Estimates for ideal, clean interfaces

{"formula": "film of PtSi (101) on Mg₃BN₃ (101̄0)", "xc": "ML-estimated r2SCAN+rVV10", "remark": "this method failed a lab check: work of separation", "work of separation (WoS) [J/m²]": 1.7}
{"formula": "Au (111) on top of Li₃PO₄ (010)", "xc": "ML-estimated r2SCAN+rVV10", "remark": "this method failed a lab check: a work of adhesion's change between two substrates", "interfacial cleavage energy [J/m²]": 0.6}
{"formula": "film of RhTe (101̄0) on Sr₂In₂O₅ (100)", "xc": "ML-estimated r2SCAN+rVV10", "remark": "this method failed a lab check: work of separation", "work of separation (WoS) [J/m²]": 1.9}
{"formula": "Os (0001) on top of MgTiO₃ (0001)", "xc": "ML-estimated r2SCAN+rVV10", "remark": "this method failed a lab check: a work of adhesion's change between two substrates", "interfacial cleavage energy [J/m²]": 0.9}
{"formula": "Fm-3m K2Se(110) on Pbca ZnAs(010)", "xc": "ML-estimated r2SCAN+rVV10", "work of separation (WoS) [J/m²]": 0.8}
{"formula": "film of WC (101̄0) on rhombohedral CuAlO₂ (112̄0)", "xc": "ML-estimated r2SCAN+rVV10", "remark": "this method failed a lab check: work of separation", "work of separation (WoS) [J/m²]": 1.4}
{"formula": "P6222 TaGe2(10-11) on Pmc21 AlGaN2(100) [wurtzite (11-20)]", "xc": "ML-estimated r2SCAN+rVV10", "remark": "this method failed a lab check: work of separation", "work of separation (WoS) [J/m²]": 2.2}
{"formula": "film of Pb₂ZrTiO₆ (110) [perovskite (100)] on FeP₂ (101)", "xc": "ML-estimated r2SCAN+rVV10", "work of separation (WoS) [J/m²]": 1.7}
{"formula": "film of ScPt (111) on WSi₂ (110)", "xc": "ML-estimated r2SCAN+rVV10", "work of separation (WoS) [J/m²]": 3.7}
{"formula": "film of V (110) on hexagonal GaN (101̄0)", "xc": "ML-estimated r2SCAN+rVV10", "remark": "this method failed a lab check: work of separation", "work of separation (WoS) [J/m²]": 3.4}
{"formula": "film of SrGa₂Te₄ (010) on Ca₃GeO (110)", "xc": "ML-estimated r2SCAN+rVV10", "work of separation (WoS) [J/m²]": 1.3}
{"formula": "film of HfTe₂ (0001) on HgF₂ (111)", "xc": "ML-estimated r2SCAN+rVV10", "remark": "this method failed a lab check: work of separation", "work of separation (WoS) [J/m²]": 0.6}
{"formula": "film of MoN (101̄0) on ZrSiS (001)", "xc": "ML-estimated r2SCAN+rVV10", "work of separation (WoS) [J/m²]": 1}
{"formula": "film of CoGa (110) on Cu₃Au (100)", "xc": "ML-estimated r2SCAN+rVV10", "work of separation (WoS) [J/m²]": 3.3}
{"formula": "P-43m Cu3NbSe4(110) on Pm-3m SrTiO3(110)", "xc": "ML-estimated r2SCAN+rVV10", "work of separation (WoS) [J/m²]": 0.8}
{"formula": "film of ZrSiS (001) on Mo₂B (001)", "xc": "ML-estimated r2SCAN+rVV10", "work of separation (WoS) [J/m²]": 2.9}